BaSrPd2Ga2 in P-3m1, trigonal, (11-20) face | ML-DFT (r2SCAN) | surface energy 0.7 J/m2
FeAl in P4/mmm, (100) surface | ML-DFT (r2SCAN) | surface energy 2.1 J/m2
NaNbS3 in P21/c, monoclinic, (100) face | ML-r2SCAN+rVV10 | surface energy 0.3 J/m2
Sr8Ag2Si in Cm, (001) surface | ML-DFT (r2SCAN) | surface energy 0.4 J/m2
Ba2SmZnO6 in Fm-3m, cubic, (311) face | ML-DFT (r2SCAN) | surface energy 0.7 J/m2
HfNbRu2 in Fm-3m, (211) surface | ML-r2SCAN+rVV10 | surface energy 2.6 J/m2
KAl5O7(OH)2·H2O in P21/c, (110) surface | ML-r2SCAN+rVV10 | surface energy 1.2 J/m2
TlTbTe4 in P4/nbm, (100) surface | ML-r2SCAN+rVV10 | surface energy 0.5 J/m2